To the reader: each result here is what a machine-learned model estimates the named functional would give, not a calculation or measurement. Some random noise has been added.

For the Nb_i defect with a single N interstitial as its nearest neighbour in InGaAs2, ML-predicted HSE06 gives the pair binding energy (energy of the isolated neutral defects minus that of the neutral pair) as 2.67 eV.
If ML-predicted HSE06 is used for the first-neighbour pair formed by a single S atom replacing O and Na on the Zn sublattice in wurtzite ZnO (remark: all defects neutral), the resulting pairwise binding energy is 0.18 eV.
In this work, the segregation energy for the Mn_i defect at the YCu5/Si(001) interface (remark: an idealized interface) at the ML-predicted r2SCAN level is -1.81 eV.
Question: For a pair of adjacent defects in germanium comprising Te substituting for Ge and the Na_i defect, what is the binding energy (cost of moving the two defects far apart, all species neutral) in ML-predicted HSE06? Answer: about 0.53 eV.
For In(101) on NbSi2(0001) (C40 structure) with 1.3e15 atoms/cm² of N trapped beneath the film (remark: not checked against measurements), we find the ML-predicted r2SCAN separation energy per unit area (after relaxation, impurity kept on the side that minimizes the energy) to be 0.6 J/m2.
This section concerns Zr(0001)/Ti-ended TiB2(0001) (aluminium diboride structure) with 1.3e15 atoms/cm² of C between film and substrate (remark: not checked against measurements), whose relaxed adhesion energy (work per area to split the interface, minimized over which surface keeps the impurity) in ML-predicted r2SCAN is 5.0 J/m2.
The interfacial segregation energy obtained with ML-predicted r2SCAN for the vanadium interstitial at the interface of amorphous La2O3 on Si(001) (remark: an idealized interface; a learned potential made the glass) is about 0.2 eV.
ML-predicted HSE06 predicts the pair stabilization energy (energy saved by combining two neutral defects into a neutral complex) for the Cu interstitial adjacent to Cu at a site normally held by Be in BeO (P63mc) to be 6.8 eV.
Based on ML-predicted HSE06, the pairing energy (isolated neutral defects minus neutral pair, positive if bound) for the In-on-La substitution immediately neighbouring Zr occupying one La site in hexagonal La2O3 is estimated at about 0.50 eV.
Estimated binding energy (separated minus paired, all defects neutral) for Ag at an interstitial site immediately neighbouring substitutional In on the Zr site in HfZrO4 (ML-predicted HSE06): 5.1 eV.
If you need the relaxed film-substrate work of separation for Al3Sc(111) on C49-type TiSi2(001) with 8.4 atoms of B per square nanometre between them (remark: this method has passed no lab check, and failed one on pairs that react), ML-predicted r2SCAN+rVV10 gives about 2.3 J/m².
In the case of a monovacancy with one Te and one Be substituted in its first shell in silicon (remark: all defects neutral), the total vacancy-dopant binding energy from ML-predicted HSE06 is 4.64 eV.
The ML-predicted HSE06 number for the trap binding energy (last interstitial only, all species neutral, positive if trapped) of the complex formed when interstitial Ru joins a cluster of one Zn substituted next to a vacancy in germanium is 3.4 eV.
Checked the ML-predicted r2SCAN dopant segregation energy for a single In atom replacing Ge at the plane of contact between Ca5Au3 and Ge(111) (remark: an idealized interface) and got -0.99 eV.
Checked the ML-predicted HSE06 pair dissociation energy (energy needed to split the neutral pair into isolated neutral defects) for the nearest-neighbour pair of the N_P substitutional defect and Co on the In sublattice in InP (F-43m) and got -0.28 eV.
The ML-predicted HSE06 prediction for the defect-pair binding energy of H at a site normally held by Ge as a nearest neighbour of Pt at an interstitial site in Ge (Fd-3m) (remark: all defects neutral) is 3.4 eV.
